Estimates, from a fitted model

# ML-estimated bandgap [electronvolts]; ML-estimated average atomic volume [Å³/atom]; ML-estimated highest phonon frequency [THz]; ML-estimated dielectric constant ε_∞
MgSb₂: 1.01 30.4 7.60 12.6
La₂C₃N₆: 3.99 14.40 62.4 4.32
K₂CeV₂O₈: 2.16 16.27 26.9 3.35
HgAgAsSe₃: 1.44 24.4 7.75 9.5
Sn₀.₁Ge₀.₉Se: 1.08 23.9 7.02 15.2
Ba₀.₁₄Eu₀.₈₆TiO₃: 1.75 12.22 19.0 6.3
Br2COPd: 2.42 24.1 50.1 3.94
In₂Cs₂Br₆: 2.32 37.3 5.73 3.73